Machine-learning estimates, not calculations

Bi2OS2(001) [P4/nmm]/Ge(110) [Fd-3m] interface by ML-predicted r2SCAN+rVV10 → work of separation 0.49 J m-2
Ir(001)/B-terminated TiB2(0001) (aluminium diboride type) interface by ML-predicted r2SCAN+rVV10 (remark: this method has passed no lab check, and failed one on pairs that react) → work of separation 5.46 J m-2
CaAg(001) [Cmcm]/NbRh3(111) [Pm-3m] interface by ML-predicted r2SCAN+rVV10 → work of separation 2.72 J m-2
Ti8C5(01-12) [R-3m]/LuPO4(110) [I41/amd] interface by ML-predicted r2SCAN+rVV10 (remark: this method failed a lab check: work of separation) → work of separation 1.13 J m-2